Nb2SnLi2O8 (space group P-1, no. 2); ML-r2SCAN meta-GGA; r2SCAN gap without the coupling: 3.94 eV
HgSnRb6Se4S (space group P6_3mc, no. 186); ML-r2SCAN+rVV10 and r2SCAN; mean longitudinal polar phonon: 16.4 meV
Fe5Ti5Si7 (space group Fmmm, no. 69); ML-r2SCAN meta-GGA; daylight through a 10 nm film: 23.0 %
C10H8N14O10 (space group C2/m); ML-r2SCAN+rVV10 shifted to the HSE06 gap; efficiency of an ideal solar cell 0.5 μm thick by direct absorption: 5.4 %
Fe4Al2Na4Rb2Sb6O21 (space group P-1, no. 2); ML-r2SCAN with spin–orbit coupling; valence spin splitting: 0.00 meV
MgNiBa2O4 (space group P4/mmm, no. 123); ML-r2SCAN shifted to the HSE06 gap; onset of direct absorption at 1 per μm: 3.25 eV
OsBaBr6 (space group Pmma, no. 51), temperature: 300 K; ML-r2SCAN+rVV10; lattice thermal conductivity in 100 nm grains: 0.54 W/(m K)
Y5Nb10TeS12 (space group Immm); ML-r2SCAN meta-GGA; interband ε2 (3 eV): 11.8
Mg4AgGeSi2 (space group P-6m2); ML-r2SCAN meta-GGA; rms Fermi velocity: 8.8 ×10⁵ m/s
AgCaPO4 (space group I-4, no. 82); ML-r2SCAN shifted to the HSE06 gap; refractive index at 589 nm (across c): 1.66
Y2O2(SO4) (space group I-42m), at 300 K; ML-r2SCAN meta-GGA; frequency below which heat is carried (90%): 267 cm-1
Y3InAs4 (space group R3, no. 146); ML-r2SCAN meta-GGA; Young's modulus: 105 GPa
InMn3 (space group Pmmn, no. 59); ML-r2SCAN meta-GGA; Young's modulus: 105 GPa
Ta2Zn4O9 (space group P-1, no. 2); ML-HSE06 hybrid DFT; predicted band gap with spin-orbit coupling: 4.75 eV
HfAgLiCl6 (space group P-31c, no. 163); ML-r2SCAN meta-GGA; cohesive energy with spin-orbit coupling: 3.81 eV/atom
BaFrSeBr (space group R-3m, no. 166); ML-r2SCAN+rVV10 shifted to the HSE06 gap; refractive index at 589 nm (across c): 1.96